{"compound": "monoclinic HfTi2SiSnGeO12", "space_group": "P21/c", "method": "ML-r2SCAN, quasi-harmonic to first order", "r2SCAN-calculated average linear thermal expansivity at T = 300 K [ppm/K]": 5.0}
{"compound": "RbNb4Te8", "space_group": "P63/mmc", "method": "ML-r2SCAN, quasi-harmonic to first order", "r2SCAN-calculated average linear thermal expansivity at T = 300 K [ppm/K]": 16.8}
{"compound": "monoclinic intermetallic Ti6Ru6OsAl", "space_group": "C2/m", "method": "ML-r2SCAN, quasi-harmonic to first order", "r2SCAN-calculated average linear thermal expansivity at T = 300 K [ppm/K]": 6.5}
{"compound": "monoclinic titanium carbide Ti4C3", "space_group": "C2/m", "method": "ML-r2SCAN, quasi-harmonic to first order", "r2SCAN-calculated average linear thermal expansivity at T = 300 K [ppm/K]": 5.6}
{"compound": "Fe2CuNi4Pt4", "space_group": "P21/m", "method": "ML-r2SCAN, quasi-harmonic to first order", "r2SCAN-calculated average linear thermal expansivity at T = 300 K [ppm/K]": 10.9}
{"compound": "cubic palladium arsenide Pd2As", "space_group": "Fm-3m", "method": "ML-r²SCAN", "average linear thermal expansion coefficient at 300 K [ppm/K]": 12.8}
{"compound": "La2Ga7Cu6SnAu", "space_group": "Immm", "method": "ML-r²SCAN", "average linear thermal expansion coefficient at 300 K [ppm/K]": 16.4}
{"compound": "hexagonal strontium silver antimonide SrAgSb", "space_group": "P63/mmc", "method": "ML-r²SCAN", "average linear thermal expansion coefficient at 300 K [ppm/K]": 16.0}
{"compound": "rhombohedral beryllium cadmium telluride BeCdTe2", "space_group": "R3m", "method": "ML-r2SCAN+rVV10", "average linear thermal expansion coefficient at 300 K [ppm/K]": 7.3}
{"compound": "rhombohedral In11GeAsO14", "space_group": "R-3", "method": "ML-r²SCAN", "average linear thermal expansion coefficient at 300 K [ppm/K]": 8.7}
{"compound": "Zr12Sc8In15Au3Cl2", "space_group": "Amm2", "method": "ML-r2SCAN, quasi-harmonic to first order", "r2SCAN-calculated average linear thermal expansivity at T = 300 K [ppm/K]": 11.1}
{"compound": "orthorhombic strontium silicide Sr3Si5", "space_group": "Cmcm", "method": "ML-r²SCAN", "average linear thermal expansion coefficient at 300 K [ppm/K]": 15.0}
{"compound": "tetragonal Y10Th4Ge9N18", "space_group": "P4/m", "method": "ML-r2SCAN, quasi-harmonic to first order", "r2SCAN-calculated average linear thermal expansivity at T = 300 K [ppm/K]": 7.8}
{"compound": "β-mercury tetraborate", "method": "ML-r2SCAN, quasi-harmonic to first order", "r2SCAN-calculated average linear thermal expansivity at T = 300 K [ppm/K]": 6.6}
{"compound": "trigonal intermetallic NiRu2Pt", "space_group": "P3m1", "method": "ML-r²SCAN", "average linear thermal expansion coefficient at 300 K [ppm/K]": 8.9}
{"compound": "triclinic SrMoO3(SeO3)", "space_group": "P-1", "method": "ML-r2SCAN, quasi-harmonic to first order", "r2SCAN-calculated average linear thermal expansivity at T = 300 K [ppm/K]": 13.1}
{"compound": "rhombohedral nickel oxide Ni17O16", "space_group": "R3m", "method": "ML-r2SCAN, quasi-harmonic to first order", "r2SCAN-calculated average linear thermal expansivity at T = 300 K [ppm/K]": 9.0}
{"compound": "tetragonal magnesium strontium telluride MgSrTe2", "space_group": "P-4m2", "method": "ML-r2SCAN+rVV10", "average linear thermal expansion coefficient at 300 K [ppm/K]": 8.3}
{"compound": "orthorhombic yttrium hafnium arsenide YHf4As6", "space_group": "Cmcm", "method": "ML-r2SCAN, quasi-harmonic to first order", "r2SCAN-calculated average linear thermal expansivity at T = 300 K [ppm/K]": 9.5}
{"compound": "orthorhombic intermetallic In3Bi", "space_group": "Pmmn", "method": "ML-r2SCAN, quasi-harmonic to first order", "r2SCAN-calculated average linear thermal expansivity at T = 300 K [ppm/K]": 23.9}
{"compound": "Hf3ZrNb2Au2", "space_group": "Pm", "method": "ML-r2SCAN, quasi-harmonic to first order", "r2SCAN-calculated average linear thermal expansivity at T = 300 K [ppm/K]": 8.0}
{"compound": "cubic beryllium aluminum phosphide BeAl31P32", "space_group": "P-43m", "method": "ML-r2SCAN, quasi-harmonic to first order", "r2SCAN-calculated average linear thermal expansivity at T = 300 K [ppm/K]": 3.7}
{"compound": "CrSe", "space_group": "P63/mmc", "method": "ML-r²SCAN", "average linear thermal expansion coefficient at 300 K [ppm/K]": 16.1}
{"compound": "hexagonal cobalt antimonide Co2Sb5", "space_group": "P63/mmc", "method": "ML-r²SCAN", "average linear thermal expansion coefficient at 300 K [ppm/K]": 10.9}